Properties predicted by machine learning for possibly hypothetical materials (not calculations).

formula; symmetry; system; functional; remark; result
V2Pt2N; R-3m; -; ML-r²SCAN; -; free-carrier plasma frequency 4.84 eV
BaAuSn2Sb; Cmcm; -; ML-r2SCAN+rVV10; -; estimated electronic band gap 0.00 eV
Mg2VZrO6; P1; -; ML-r2SCAN+U; -; ΔEf -3.06 eV per atom
TiTa24Mn7; Cmcm; -; ML-r²SCAN; -; shear modulus 85 GPa
amorphous Sr0.8Hf0.2O1.2/4H-SiC interface; -; -; ML-r2SCAN with hybrid band edges; "a learned potential made the glass; this method failed a lab check"; conduction band offset (Sr0.8Hf0.2O1.2 relative to 4H-SiC) -0.39 eV
Nd3Y3ScInN8; P3m1; -; ML-r2SCAN+rVV10; -; average lattice thermal conductivity κL at 300 K without isotope scattering (Boltzmann transport equation, r2SCAN) 7.9 W m⁻¹ K⁻¹
GaPO4; Cc; -; ML-r²SCAN; -; εs 4.85
MnNb2Co4W2; C2/m; -; ML-r²SCAN; -; bulk modulus K 211 GPa
Nb4V10In3Pt5W8; P4/mmm; neutral niobium vacancy, niobium chemical potential at its upper limit; ML-r²SCAN; -; ΔEf 2.73 eV
Ta0.68Hf0.22Ti0.1O2.34 glass; -; -; ML-r2SCAN+rVV10; a learned potential made the glass; per-atom formation energy -3.19 eV per atom
(010) CsEuAsSe3 surface; P21/c; -; ML-r2SCAN+rVV10; -; ionisation energy 2.62 eV
Al2(CN2)3; R-3c; Mg on Al's site; ML-HSE06; further charges may be stable; transition level ε(-1/0) measured from the VBM 0.51 eV